Estimated by a model fitted to DFT

crystal; space group; system; method; result
polar orthorhombic HfO2; #29; V_Hf-mediated Y_Hf diffusion, 5- charge state; ML-DFT-r2SCAN; migration barrier 2.89 eV
4H-SiC; -; nitrogen–aluminum defect pair (N_i–Al_C); ML-DFT-HSE06; association energy for E_F at midgap (positive if bound) 1.16 eV